Neural-network predictions for materials that may not exist.

We ran ML-DFT-r2SCAN on the (101) surface of CuVTe2 (P2_1/m, monoclinic) and found that its surface energy is 0.3 J/m2.

When the (0001) surface of RbNb3Mo2O14 (R32, rhombohedral) is calculated with ML-DFT-r2SCAN, the ionization energy is 6.9 eV.

We ran ML-DFT-r2SCAN on the (211) surface of Mn2Fe5SiB2 (P4/mbm, tetragonal) and found that its surface energy is 2.3 J/m2.

When amorphous Ta80W20 oxide is calculated with ML-DFT-r2SCAN (remark: a learned potential made the glass), the static dielectric constant is 18.